Machine-learning estimates, not calculations

Task: estimate the surrogate r2SCAN+rVV10 result for the Co (0001)/ScB2 (10−11) interface (remark: this method has passed no lab check, and failed one on pairs that react).
Answer: work of separation 3.95 J/m²

Task: estimate the surrogate r2SCAN+rVV10 result for I4/mmm ZrH2(112) on Pbca ZnSb(010) (remark: this method failed a lab check: work of separation).
Answer: work of separation 1.55 J/m²

Task: estimate the surrogate r2SCAN+rVV10 result for a Rh2P (111) (Fm-3m)/V2C (010) (Pbcn) junction.
Answer: work of separation 4.2 J/m²

Task: estimate the surrogate r2SCAN+rVV10 result for a VN (100) (Fm-3m)/BaTiO3 (100) (Amm2) junction (remark: this method failed a lab check: work of separation).
Answer: work of separation 2.74 J/m²

Q: What does surrogate r2SCAN+rVV10 give for a Ni (100) (Fm-3m)/K2PtS2 (001) (Immm) junction (remark: this method failed a lab check: work of separation)?
A: The work of separation is 0.55 J/m².

Task: estimate the surrogate r2SCAN+rVV10 result for Sb(0001) on TiN(001) (rock salt structure) (remark: this method has passed no lab check, and failed one on pairs that react).
Answer: work of separation 0.71 J/m²

Q: What does surrogate r2SCAN+rVV10 give for an YNiSb (110) (F-43m)/RbLaS2 (10-14) (R-3m) junction?
A: The work of separation is 0.86 J/m².

Q: What does surrogate r2SCAN+rVV10 give for a RuB2 (110) (Pmmn)/Zr5Al3C (10-10) (P63/mcm) junction?
A: The work of separation is 4.1 J/m².

Q: What does surrogate r2SCAN+rVV10 give for a HfSi (110) (Pnma)/CaF2 (110) (Fm-3m) junction (remark: this method failed a lab check: work of separation)?
A: The work of separation is 0.85 J/m².

Q: What does surrogate r2SCAN+rVV10 give for a ZrPtGe (100) (Pnma)/TaON (111) (P21/c) junction (remark: this method failed a lab check: work of separation)?
A: The work of separation is 2.86 J/m².

Q: What does surrogate r2SCAN+rVV10 give for a Ca (100) (Fm-3m)/PdCu3 (100) (Pm-3m) junction?
A: The work of separation is 2.45 J/m².

Q: What does surrogate r2SCAN+rVV10 give for a Fe4N (111) (Pm-3m)/BeO (0001)B (P63mc) junction (remark: this method failed a lab check: work of separation)?
A: The work of separation is 2.86 J/m².

Task: estimate the surrogate r2SCAN+rVV10 result for Ni(111) on CeO2(110) (fluorite structure) (remark: this method failed a lab check: a work of adhesion's change between two substrates).
Answer: work of separation 1.65 J/m²

Q: What does surrogate r2SCAN+rVV10 give for C2/m TiO(201) on P-3m1 SrMg2As2(10-11) (remark: this method failed a lab check: work of separation)?
A: The work of separation is 1.43 J/m².

Task: estimate the surrogate r2SCAN+rVV10 result for Ibam Ti6Ge5(010) on I-42d MgGeP2(110) (remark: this method failed a lab check: work of separation).
Answer: work of separation 1.61 J/m²

Task: estimate the surrogate r2SCAN+rVV10 result for a Nb5N6 (10-10) (P63/mcm)/CoPt (001) (P4/mmm) junction.
Answer: work of separation 4.42 J/m²

Q: What does surrogate r2SCAN+rVV10 give for Pna21 MgGeN2(010) on P-4m2 Ga2AsP(100) [zincblende (110)]?
A: The work of separation is 1.48 J/m².

Q: What does surrogate r2SCAN+rVV10 give for Pm-3m Ti3AlC(100) on F-43m ScNiSb(110) (remark: this method failed a lab check: work of separation)?
A: The work of separation is 2.41 J/m².

Q: What does surrogate r2SCAN+rVV10 give for a MoN (11-20) (P63mc)/GeO2 (10-10) (P3121) junction (remark: this method failed a lab check: work of separation)?
A: The work of separation is 3.3 J/m².

Task: estimate the surrogate r2SCAN+rVV10 result for P-3m1 Sc2C(0001) on P63/mcm Hf5Si3(0001).
Answer: work of separation 2.76 J/m²

Task: estimate the surrogate r2SCAN+rVV10 result for a BaCu2O2 (100) (I41/amd)/BaF2 (111) (Fm-3m) junction.
Answer: work of separation 0.57 J/m²

Task: estimate the surrogate r2SCAN+rVV10 result for a Pb (100) (Fm-3m)/Ti2InN (0001) (P63/mmc) junction.
Answer: work of separation 2.54 J/m²

Q: What does surrogate r2SCAN+rVV10 give for a LaOF (101) (P4/nmm)/Ge2As2Te5 (0001) (P-3m1) junction?
A: The work of separation is 0.37 J/m².

Task: estimate the surrogate r2SCAN+rVV10 result for a Ta5B6 (010) (Cmmm)/LiH (100) (Fm-3m) junction (remark: this method failed a lab check: work of separation).
Answer: work of separation 1.42 J/m²

Q: What does surrogate r2SCAN+rVV10 give for a TiB2 (10-11) (P6/mmm)/Ni3Sn4 (100) (C2/m) junction?
A: The work of separation is 3.28 J/m².

Q: What does surrogate r2SCAN+rVV10 give for a ZrS (001) (P4/nmm)/Ni3Sn4 (100) (C2/m) junction?
A: The work of separation is 1.58 J/m².

Task: estimate the surrogate r2SCAN+rVV10 result for a Cd2GeAs4 (001) (Pnma)/Cu2ZnGeS4 (001) (I-42m) junction.
Answer: work of separation 0.58 J/m²

Task: estimate the surrogate r2SCAN+rVV10 result for a SrTl (100) (Pm-3m)/Co2Al9 (001) (P21/c) junction.
Answer: work of separation 1.87 J/m²

Task: estimate the surrogate r2SCAN+rVV10 result for the Cr (110)/rutile-structured SiO2 (100) interface (remark: this method failed a lab check: a work of adhesion's change between two substrates).
Answer: work of separation 1.06 J/m²

Task: estimate the surrogate r2SCAN+rVV10 result for a PtSb (10-11) (P63/mmc)/V3B4 (110) (Immm) junction.
Answer: work of separation 3.28 J/m²

Q: What does surrogate r2SCAN+rVV10 give for a Cu2HgSiTe4 (001) (I-42m)/RuP2 (101) (Pnnm) junction?
A: The work of separation is 1.22 J/m².

Q: What does surrogate r2SCAN+rVV10 give for a ThNi2 (10-10) (P6/mmm)/K2S (110) (Fm-3m) junction (remark: this method failed a lab check: work of separation)?
A: The work of separation is 1.14 J/m².